ML estimates for materials that may not exist (not first-principles results):

Calculations on Pb3P2 in P4/m with ML-r2SCAN yield a G of 11.2 GPa.